Values estimated by a neural network:

Ca6Y5GeSb3Te6O41 (P21/c) by ML-r2SCAN meta-GGA => electronic permittivity 3.66
SrCaZnBi2 (Cmc21), Co on Bi's site by ML-DD-RSH-CAM (remark: further charges may be stable) => transition level above valence band (0/-1) 0.00 eV
junction between InAlN (18.75% In) and InAlN (37.5% In), (0001) orientation, at the in-plane lattice constant of GaN by ML-HSE06+SOC (remark: this method failed a lab check) => hole barrier from the first layer into the second -0.37 eV
LuB2/Si(100) interface, with segregated P by ML-r2SCAN meta-GGA => interface energy 1.14 J/m²
monolayer MoSSe (S side down) on Ti(11-20) by ML-r2SCAN+rVV10 with HSE06 band edges (remark: this method failed a lab check) => electron barrier 1.09 eV
Ag2ZnSiS4 (I-4), Ag on the Si site by ML-r2SCAN with HSE06 band edges (remark: further charges may be stable) => transition level above valence band (0/-1) 1.01 eV
TiGa2 (C2/m) by ML-r2SCAN+rVV10 => bulk modulus 118 GPa
junction between InAlSb (18.75% In) and Cd0.375Mg0.625S0.125Se0.6875Te0.1875, (001) orientation, at the in-plane lattice constant of GaSb by ML-HSE06+SOC (remark: this method failed a lab check) => hole barrier from the first layer into the second 1.54 eV